Approximate values from a learned model.

## Be4Sb2S in P3m1, (11-20) surface
ML-r²SCAN+rVV10 results
IP: 4.7 eV